These calculated values have been blurred a little, so none is exact

approximate HSE06 gives substitutional Sr on the Hf site directly beside the Ba-on-Hf substitution in monoclinic HfO2 a -2/-4 level, VBM-referenced of 2.34 eV.
approximate HSE06 predicts that Li on Al's site next to S on N's site in 2H-AlN has a transition level for 0/-1 relative to the VBM of 1.11 eV.